{"formula": "Ta4Tc (110) surface", "sg": "I4/m, #87", "xc": "ML-RPBE", "energy of adsorption of CH3 (GGA-RPBE) [eV]": 0.08}
{"formula": "Sr2CrN3", "sg": "P31", "xc": "ML-DFT (r2SCAN)", "effective hole mass [m_0]": 5.9}
{"formula": "GaTe2As5Se13", "sg": "Cmcm, #63", "case": "temperature: 300", "xc": "ML-r²SCAN+rVV10", "average LTC at 300 K excluding isotope scattering, from r2SCAN Boltzmann transport calculations [W/mK]": 0.72}
{"formula": "Ta0.44Bi0.33W0.23O2.285 glass", "xc": "ML-r²SCAN+rVV10", "remark": "a learned potential made the glass", "Young modulus [GPa]": 57}
{"formula": "Ca2V3Cr5In5Cl30", "sg": "P312, #149", "xc": "ML-r²SCAN+U+rVV10", "effective hole mass [m_0]": 7.3}
{"formula": "CsPbF3(110) [Pm-3m] with a BaBr2(001) [Pnma] overlayer", "xc": "ML-r²SCAN+rVV10 with HSE06 band edges", "valence band offset of BaBr2 with respect to CsPbF3 [eV]": -1.23}
{"formula": "Nd3GdP4O16", "sg": "I-4, #82", "xc": "ML-hybrid DFT (HSE06)", "high-frequency relative permittivity": 3.09}
{"formula": "silicon magnesium oxynitride glass (Mg/(Si+Mg) = 0.39, N/(N+O) = 0.28)", "xc": "ML-r²SCAN+rVV10", "remark": "a learned potential made the glass", "formation energy [eV/atom]": -2.42}